Estimates, from a fitted model

# ML-estimated linear thermal expansion coefficient [10⁻⁶ K⁻¹]; ML-estimated formation enthalpy [eV/atom]; ML-estimated tensile modulus [GPa]; ML-estimated shear modulus μ [gigapascals]; ML-estimated heat conductivity [W/(m K)]
Eu2Si2O7: 5.9 -3.37 151 54 4.99
Nb8Fe7: 9 -0.09 226 82 9.3
ZrI4: 29 -1.01 17.2 6.7 0.75
Pbcn Ti3SnO8: 7.6 -2.93 253 95 5.1
Ba0.8S0.2: 25 -0.94 16.9 6.8 5.1
R-3m H2Se: 26 -0.06 11.1 4.39 4.25